Machine-learning estimates, not calculations

BN in F-43m, nearest-neighbour configuration of Ag substituting for B and one Si atom in place of a host B atom by ML-predicted HSE06 (remark: shallow levels aren't counted) -> ε(0/-1) measured down from the conduction band edge 3.79 eV
hexagonal La2O3, first-neighbour pair formed by the Zr_La substitutional defect and the Be-on-La substitution by estimated HSE06 (remark: shallow levels aren't counted) -> charge transition level (+2/0) below the conduction band minimum 4.28 eV
rhombohedral LaAlO3, Ni on La's site next to a vacancy of La by ML-estimated HSE06 (remark: shallow levels aren't counted) -> depth of the -3/-4 level below the CBM 3.93 eV
wurtzite GaN in P63mc, first-neighbour pair formed by the Cl_N substitutional defect and Si occupying one Ga site by ML-HSE06 (remark: shallow levels aren't counted) -> distance of the +3/+1 level below the conduction band 0.9 eV
cubic ZnS, C at a site normally held by S in the first coordination shell of the Hf_Zn substitutional defect by estimated HSE06 (remark: shallow levels aren't counted) -> distance of the +2/+1 level below the conduction band 3.27 eV
wurtzite AlN, complex of substitutional Mg on the Al site and the Cl_i defect at nearest-neighbour separation by ML-predicted HSE06 (remark: shallow levels aren't counted) -> depth of the +1/0 level below the CBM 5.27 eV
zinc-blende InP in F-43m, substitutional F on the P site with the Ga-on-P substitution as its nearest neighbour by ML-HSE06 (remark: shallow levels aren't counted) -> charge transition level (+3/+2) below the conduction band minimum 1.34 eV
quartz (SiO2) in P3221, Ag_Si-Ga_Si pair by estimated HSE06 (remark: shallow levels aren't counted) -> -1/-2 thermodynamic level below the CBM 5.02 eV
hafnon, HfSiO4, Be on Hf's site next to Fe on Si's site by ML-predicted HSE06 (remark: shallow levels aren't counted) -> distance of the +2/+1 level below the conduction band 6.92 eV
ZnTe in F-43m, Cl_Te-Na_Zn complex by ML-predicted HSE06 (remark: shallow levels aren't counted) -> 0/-2 level below the conduction band minimum 0.13 eV
α-Al2O3, Be occupying one Al site adjacent to Y substituting for Al by surrogate HSE06 (remark: shallow levels aren't counted) -> transition level below conduction band (+1/0) 7.1 eV
bulk 2H-WSe2, substitutional S on the Se site and a single P atom replacing W side by side by ML-predicted HSE06 (remark: shallow levels aren't counted) -> ε(0/-1) measured down from the conduction band edge 1.25 eV